Within ML-r2SCAN+rVV10, Cs11Rb6Sm3In4I30 (P1) is found to have a formation energy of -1.54 eV per atom.

The (100) surface of Na4Pd2Br9Cl3 (I213) (from the bulk band edges) was studied in ML-r2SCAN+rVV10, where its ionization potential equals 7.01 eV.

Pt$_3$La$_2$P (Fmmm) was studied in ML-r2SCAN, where its plasma frequency equals 2.33 eV.

Within ML-r2SCAN, a Ca$_6$AsP$_2$N(011) slab (P2$_1$/c) (from the bulk band edges) is found to have an ionization potential of 3.15 eV.

Within ML-r2SCAN with HSE06's shift, a-Se$_{0.42}$S$_{0.32}$As$_{0.26}$ (remark: a learned potential made the glass; this method failed a lab check) is found to have an estimated Tauc gap of 1.76 eV.

Within ML-r2SCAN+D3, a-Se$_{0.34}$Ge$_{0.3}$Te$_{0.26}$Si$_{0.1}$ (remark: a learned potential made the glass) is found to have an estimated gap without tail states of 1.32 eV.

Within ML-r2SCAN, amorphous hafnium zirconium aluminum oxynitride (Hf$_{0.42}$Zr$_{0.39}$Al$_{0.19}$O$_{1.457}$N$_{0.298}$) (remark: a learned potential made the glass) is found to have a static dielectric constant of 21.1.

Mo$_{16}$Zr$_7$BiO$_{64}$ (R3) was studied in ML-r2SCAN, where its estimated band gap equals 1.00 eV.

Cr$_2$C (P6$_3$/mmc) was studied in ML-r2SCAN, where its formation energy equals 0.12 eV per atom.

Within ML-r2SCAN+rVV10, an orthorhombic Zr$_2$Se(010)/β-Co(100) stack (remark: this method failed a lab check) is found to have a work of separation of 3.24 J/m².

Within ML-DD-RSH-CAM, a fluorine substitutional on tellurium in CdTe (P6$_4$22) (remark: further charges may be stable) is found to have a transition level above valence band (+1/0) of 1.08 eV.

Within ML-HSE06, the molybdenum vacancy in MoNb$_3$TmS$_8$ (P6$_3$/mmc) (remark: further charges may be stable; 4f levels left out) is found to have a transition level above valence band (0/-1) of 0.21 eV.

Within ML-r2SCAN with HSE06's shift, a-Ti$_{0.59}$Nb$_{0.41}$O$_{2.21}$ (remark: a learned potential made the glass; this method failed a lab check) is found to have an estimated Tauc gap of 4.06 eV.

Within ML-r2SCAN, a Ta$_2$Zn$_2$O$_7$(001) slab (C2/c) (from the bulk band edges) is found to have an ionization potential of 7.27 eV.

Within an ML model of a dielectric-dependent hybrid + SOC, the AgTaO$_3$/PbHf$_{0.25}$Zr$_{0.75}$O$_3$ heterojunction, pseudomorphic on CaHf$_{0.25}$Sn$_{0.75}$O$_3$(001) (remark: this method failed a lab check) is found to have a hole barrier from the first layer into the second of -0.26 eV.

ScYSrSe$_4$ (P2/m) was studied in ML-r2SCAN, quasi-harmonic to first order, where its mean linear thermal expansion at 300 K by r2SCAN equals 12.2 10⁻⁶/K.

Within ML-r2SCAN+rVV10 with HSE06 band edges, the ML HfS$_2$/Td-WTe$_2$ interface (remark: this method failed a lab check) is found to have an electron barrier of 0.24 eV.

the Ge$_{0.59375}$Si$_{0.40625}$/Si heterojunction, pseudomorphic on Si$_{0.5}$Ge$_{0.5}$(110) was studied in ML-HSE06 + SOC (remark: this method failed a lab check), where its electron barrier from the first layer into the second equals -0.34 eV.

an orthorhombic PtGe(011)/NaCl-type InTe(110) stack was studied in ML-r2SCAN+rVV10 (remark: this method failed a lab check), where its work of separation equals 1.10 J/m².

an AgCs$_2$Se$_6$(001) slab (P$\bar{1}$) was studied in ML-PBEsol, where its surface energy equals 0.15 J/m².

a V$_7$Ge(210) slab (Pm$\bar{3}$) was studied in ML-r2SCAN, where its adsorption energy of OOH by r2SCAN equals 1.51 eV.

Within ML-r2SCAN+rVV10, AlIn$_2$P$_3$ (I$\bar{4}$m2) (remark: without LO-TO splitting) is found to have a highest zone-center phonon frequency of 419 cm⁻¹.

Within ML-r2SCAN, the (11-1) surface of AgCuP2O6 (C2/c) is found to have a surface energy of 0.43 J/m².

amorphous indium-germanium-tellurium (10 at.% In, 50 at.% Ge and 40 at.% Te) was studied in ML-r2SCAN+rVV10 (remark: a learned potential made the glass), where its density equals 5.60 g/cm³.

Within ML-r2SCAN+rVV10, Ga3Te3I (Pnma) is found to have a hole mass of 0.96 m_e.

Within ML-r2SCAN+rVV10, Ta$_2$PaB$_3$O$_{12}$ (I4$_1$/amd) is found to have a mean electron effective mass of 14.8 electron masses.

Bi2GeSe5 (P21/m) was studied in ML-r2SCAN+rVV10, where its bulk modulus equals 26.0 GPa.

Within ML-HSE06+D3, Ag$_2$RbAs (I4$_1$/amd) is found to have an estimated band gap of 1.50 eV.

Within an ML model of a dielectric-dependent hybrid + SOC, the KTaO$_3$/NaSbO$_3$ heterojunction, pseudomorphic on AgSbO$_3$(001) (remark: this method failed a lab check) is found to have a hole barrier from the first layer into the second of 0.54 eV.

A magnesium substitutional on strontium in Sr$_3$Ba$_3$Sb$_2$N$_2$ (P6$_3$/mmc) (Δμ at the growth limit of lowest defect ΔH$_f$) was studied in ML-r2SCAN+rVV10 with HSE06 band edges (remark: further charges may be stable), where its formation energy with Fermi level in mid gap equals 0.84 eV.

Within ML-r2SCAN+rVV10, a trigonal PtS$_2$(0001)/orthorhombic InS(101) stack (remark: this method failed a lab check) is found to have a work of separation of 0.38 J/m².

A gallium self-interstitial in Ga$_2$O$_3$ (P6$_1$) was studied in ML-HSE06 (remark: further charges may be stable), where its transition level above valence band (+1/0) equals 4.46 eV.